Machine-learning estimates, not calculations

face-centered cubic Pd (110) on top of cubic AlAs (100) / ML-estimated r2SCAN+rVV10 (remark: this method failed a lab check: work of separation) / work of separation: 3.55 J/m²
β-Mn-type Mo3Al2C (100) on top of scheelite HfGeO4 (001) / ML-estimated r2SCAN+rVV10 (remark: this method failed a lab check: work of separation) / work of separation: 2.12 J/m²
cubic SiC2N4 (110) on top of cubic Ag2O (110) / ML-estimated r2SCAN+rVV10 / work of separation: 0.48 J/m²
tetragonal ZrH2 (112) on top of cubic Mg3P2 (110) / ML-estimated r2SCAN+rVV10 (remark: this method failed a lab check: work of separation) / work of separation: 1.53 J/m²
orthorhombic HfSi2 (001) on top of tetragonal Ba4As2O (001) / ML-estimated r2SCAN+rVV10 (remark: this method failed a lab check: work of separation) / work of separation: 0.92 J/m²
cubic SrTl (111) on top of hexagonal WS2 (0001) / ML-estimated r2SCAN+rVV10 (remark: this method failed a lab check: work of separation) / work of separation: 1.01 J/m²
cubic TiIr3 (110) on top of cubic Rb2O (110) / ML-estimated r2SCAN+rVV10 (remark: this method failed a lab check: work of separation) / work of separation: 1.88 J/m²
Fm-3m NbC(100) on Pnma BiF3(010) / ML-estimated r2SCAN+rVV10 (remark: this method failed a lab check: work of separation) / work of separation: 0.79 J/m²
tetragonal MnAl (201) on top of tetragonal SnO2 (110) / ML-estimated r2SCAN+rVV10 (remark: this method failed a lab check: work of separation) / work of separation: 2.22 J/m²
tetragonal AlGaAs2 (100) [zincblende (110)] on top of orthorhombic RbO (001) / ML-estimated r2SCAN+rVV10 / work of separation: 0.43 J/m²
γ-Ni (111) on top of cubic Cu3Au (110) / ML-estimated r2SCAN+rVV10 / work of separation: 3.16 J/m²
La (001) coating on fluorite-type NiSi2 (110) / ML-estimated r2SCAN+rVV10 (remark: this method has passed no lab check, and failed one on pairs that react) / work of separation: 2.75 J/m²